V2Te2O7 (P-1) / ML-HSE06, on the structure from r2SCAN+U / ε$_∞$ (HSE06): 4.62
Ca$_5$(PS$_4$)$_3$F (P1, No. 1) / ML-r2SCAN / electronic dielectric constant: 4.44
FeSeO$_2$ (P1, No. 1) / ML-r2SCAN+U and HSE06 / electronic dielectric constant: 4.62
TlAg$_2$VSe$_4$ (Ama2, No. 40) / ML-r2SCAN / high-frequency dielectric constant ε$_∞$ (r2SCAN): 7.55
YSb$_3$Te$_6$ (R3m, No. 160) / ML-HSE06 / electronic dielectric constant: 21.9
ordered MgTe$_{0.25}$Se$_{0.75}$ (P4/nmm, No. 129) / ML-HSE06 / electronic dielectric constant: 5.95
Co2Ti2O7 (P41212) / ML-r2SCANh / electronic dielectric constant: 6.72
AgCdScTe$_3$ (Cm, No. 8) / ML-r2SCAN and r2SCAN+rVV10 / electronic dielectric constant: 9.0
Zn$_4$TePo$_3$ (P-43m, No. 215) / ML-r2SCAN / high-frequency dielectric constant ε$_∞$ (r2SCAN): 10.7
Li$_2$AgAlSe$_3$S (P1, No. 1) / ML-r2SCAN / high-frequency dielectric constant ε$_∞$ (r2SCAN): 5.98
AgTi$_2$(AsO$_4$)$_3$ (R-3c, No. 167) / ML-r2SCAN / electronic dielectric constant: 3.99
Sc$_3$O$_5$ (P1, No. 1) / ML-r2SCAN / electronic dielectric constant: 4.58
FrK$_7$Bi$_8$Se$_{16}$ (Fd-3m, No. 227) / ML-r2SCAN and r2SCAN+rVV10 / electronic dielectric constant: 8.6
MgZn$_2$Se$_2$S (Cmc2$_1$, No. 36) / ML-r2SCAN / electronic dielectric constant: 5.23
Cd$_3$CuTi$_8$Br$_{40}$ (Cm, No. 8) / ML-PBE0 / electronic dielectric constant: 3.90
BrO$_2$ (P2$_1$/c, No. 14) / ML-r2SCAN and r2SCAN+rVV10 / electronic dielectric constant: 4.08
Ga2PbO5 (Cmcm) / ML-r2SCAN+U and HSE06 / electronic dielectric constant: 4.19
ordered Cs$_{1.5}$Rb$_{0.5}$MgSnTe$_4$ (P-1, No. 2) / ML-r2SCAN and r2SCAN+rVV10 / electronic dielectric constant: 5.10
Sr$_3$Sn$_2$O$_7$ (Cmcm, No. 63) / ML-HSE06 / electronic dielectric constant: 3.59
AgFeP$_4$O$_{12}$ (C2/c, No. 15) / ML-r2SCAN+U and HSE06 / electronic dielectric constant: 2.81
Sn$_2$BNSe$_2$ (P2$_1$, No. 4) / ML-r2SCAN / electronic dielectric constant: 9.1
HgV$_2$(P$_2$N$_7$)$_2$ (P-1, No. 2) / ML-r2SCAN+U and HSE06 / electronic dielectric constant: 5.19
YInAl$_2$O$_6$ (Pmc2$_1$, No. 26) / ML-r2SCAN / high-frequency dielectric constant ε$_∞$ (r2SCAN): 3.89
Sr$_2$Ga$_2$SiO$_7$ (P2$_1$, No. 4) / ML-r2SCAN / high-frequency dielectric constant ε$_∞$ (r2SCAN): 3.01